These calculated values have been blurred a little, so none is exact.

In the approximate r2SCAN (Ansatz, on a learned potential's structure, coarse mesh) description of the C-doped Ru (10-11) GB (interstitial site 1), the energy of segregation per defect is about -0.51 eV.
Density functional theory with approximate r2SCAN (Ansatz, relaxing) puts the energy of segregation per defect for the S-doped W Σ3(111) GB (substitution at the compact site) at about -3.36 eV.
Result for Ir Σ3(111) with H_i at each of GB sites 2 and 3 (2× cell), approximate r2SCAN (Ansatz, relaxing) level, energy of segregation per defect: about -0.28 eV.
The approximate r2SCAN (Ansatz, on a learned potential's structure, mesh ang: 32) result for the energy of segregation per defect of a Σ9(114) CSL boundary in Cu with O inserted interstitially at site 1 is about -0.8 eV.
The approximate r2SCAN (VASP, on a learned potential's structure, coarse mesh) number for the energy of segregation per defect of a (31-40) grain boundary in Ru with O in hole 1 is -2.10 eV.
Going by approximate r²SCAN, the energy of segregation per defect for the Cu Σ11(113) GB with B and H co-segregated to interstitial sites 1 and 2 respectively should be -0.75 eV.
The energy of segregation per defect for the O-doped Ru (10-14) GB (interstitial site 1), according to approximate LDA (Quantum ESPRESSO, on a learned potential's structure), is about -2.8 eV.
